* Sr₂Mg₃P₃O₁₂F in P2₁, monoclinic, (010) surface plane: ML-r2SCAN meta-GGA specific surface energy 0.84 J m⁻²
* LaPb₃/GaAs(110) Schottky junction: ML-r2SCAN with HSE06 band edges (remark: this method failed a lab check) n-type Schottky barrier 0.63 eV
* BeAu/3C-SiC(001) Schottky junction: ML-r2SCAN with HSE06 band edges (remark: this method failed a lab check) n-type Schottky barrier 0.46 eV
* Pd₃Sc₂O₉ in C2/m, monoclinic: ML-r2SCAN meta-GGA compression modulus 149 GPa
* I41/amd Mo2N(001) on P-4m2 AlInP2(001) [zincblende (100)]: ML-r2SCAN+rVV10 (remark: this method failed a lab check) work per unit area to separate the interface into two free surfaces 1.99 J m⁻²
* glassy Sn₂₉In₂₄Te₄₇: ML-r2SCAN meta-GGA (remark: a learned potential made the glass) static dielectric constant ε0 34.9
* Cs₃FeSb₂ in P2₁, monoclinic, calculated at 300 K: ML-r2SCAN+rVV10 isotopically pure lattice thermal conductivity 0.35 W/(m K)
* Rb₂VW₃O₁₂ in C2/c, monoclinic: ML-r2SCAN+U mh 8.8 m0